Machine-learning estimates, not calculations

According to ML-estimated r²SCAN+rVV10, the LaCu2(0001)/BaAg5(0001) interface has a work per unit area to separate the interface into two free surfaces of 2.08 J/m^2.
At the ML-estimated r²SCAN+rVV10 level, the ZnGeAs2(100)/AlInN2(100) [wurtzite (11-20)] interface shows a work per unit area to separate the interface into two free surfaces of 1.54 J/m^2.
According to ML-estimated r²SCAN+rVV10, the LaPd3(110)/Ag2SeO4(011) interface (remark: this method failed a lab check: work of separation) has a work per unit area to separate the interface into two free surfaces of 2.62 J/m^2.
According to ML-estimated r²SCAN+rVV10, the Bi2Ir2O7(111)/Ru7B3(0001) interface has a work per unit area to separate the interface into two free surfaces of 3.48 J/m^2.
According to ML-estimated r²SCAN+rVV10, P63/mmc VP(10-10) on P-3m1 Hf2N2S(01-11) (remark: this method failed a lab check: work of separation) has a work per unit area to separate the interface into two free surfaces of 0.86 J/m^2.
According to ML-estimated r²SCAN+rVV10, P4/mmm FePt(100) on I222 Ag2BaSnS4(001) (remark: this method failed a lab check: work of separation) has a work per unit area to separate the interface into two free surfaces of 2.05 J/m^2.
At the ML-estimated r²SCAN+rVV10 level, the TaNi2(110)/CaAg(010) interface shows a work per unit area to separate the interface into two free surfaces of 2.38 J/m^2.
At the ML-estimated r²SCAN+rVV10 level, the NbP(001)/InSe(0001) (P-6m2) interface (remark: this method failed a lab check: work of separation) shows a work per unit area to separate the interface into two free surfaces of 1.9 J/m^2.
At the ML-estimated r²SCAN+rVV10 level, the YGa2(0001)/monoclinic MoO2(010) interface shows a work per unit area to separate the interface into two free surfaces of 3 J/m^2.
According to ML-estimated r²SCAN+rVV10, the NbB2(0001)/ZnO(10-10) interface (remark: this method failed a lab check: work of separation) has a work per unit area to separate the interface into two free surfaces of 3.16 J/m^2.
At the ML-estimated r²SCAN+rVV10 level, F-43m TiNiSn(110) on I4/mmm Bi2O2Te(103) shows a work per unit area to separate the interface into two free surfaces of 1.86 J/m^2.
At the ML-estimated r²SCAN+rVV10 level, the Ni3S2(10-11)/PrOCl(001) interface (remark: this method failed a lab check: work of separation) shows a work per unit area to separate the interface into two free surfaces of 0.72 J/m^2.
According to ML-estimated r²SCAN+rVV10, the CaO(100)/Ba3P14(010) interface has a work per unit area to separate the interface into two free surfaces of 0.36 J/m^2.
According to ML-estimated r²SCAN+rVV10, Fm-3m Cu(100) on Pnma SrZrO3(101) (remark: this method failed a lab check: work of separation) has a work per unit area to separate the interface into two free surfaces of 1.39 J/m^2.
At the ML-estimated r²SCAN+rVV10 level, the YRh2(110)/LiBr(110) interface (remark: this method failed a lab check: work of separation) shows a work per unit area to separate the interface into two free surfaces of 0.86 J/m^2.
According to ML-estimated r²SCAN+rVV10, the NbTe4(100)/cubic ZrO2(111) interface (remark: this method failed a lab check: work of separation) has a work per unit area to separate the interface into two free surfaces of 0.35 J/m^2.